Task: estimate the ML-r2SCAN, quasi-harmonic to first order result for Hf25Cu3Pd2Pb15 in I4/mmm.
Answer: r²SCAN orientation-averaged coefficient of linear thermal expansion at room temperature 10.0 10⁻⁶/K

Task: estimate the ML-r2SCAN result for a neutral Al vacancy in Ir2AlB2 in Cmmm (Al-rich).
Answer: formation enthalpy 0.83 eV

Q: What does ML-r2SCAN give for monoclinic Ta4RuAl in C2/c?
A: The formation energy from the elements is -0.25 eV atom⁻¹.

Task: estimate the ML-r2SCAN+rVV10 with HSE06 band edges result for Pn-3m SiC2N4(110) grown on R-3c Ba3W2O9(11-23).
Answer: valence band offset of SiC2N4 with respect to Ba3W2O9 0.51 eV